ML estimates for real and hypothetical materials (not calculations):

1. monoclinic RaBe(PO4)F(13-3) surface [Cc, no. 9], from the bulk band edges: ML-r2SCAN+rVV10 ionisation energy 7.4 eV